F-43m AlSb(100) on F-43m NbRuSb(100); ML-r2SCAN+rVV10 with HSE06 band edges; valence-band offset (AlSb minus NbRuSb): 0.28 eV